Estimates, from a fitted model

For each compound: ML-estimated refractive index; ML-estimated highest phonon frequency [cm^-1]; ML-estimated formation enthalpy per atom [eV/atom]
TaAg<sub>3</sub>S<sub>4</sub> [P-43m] = 2.22 399 -0.54
Tutton salt Rb<sub>2</sub>MgH<sub>12</sub>S<sub>2</sub>O<sub>14</sub> = 1.47 3160 -1.5
KYSn<sub>2</sub>S<sub>6</sub> = 2.40 365 -1.2
calcium bromide chloride (CaBrCl) = 1.70 251 -2.6
Al<sub>2</sub>Cu<sub>3</sub>H<sub>12</sub>Se<sub>12</sub> = 2.23 2371 -0.30
SmGaO<sub>3</sub> = 2.07 684 -3.1
GdBiO<sub>3</sub> = 2.28 604 -2.5
YHO<sub>2</sub> = 1.83 2318 -2.9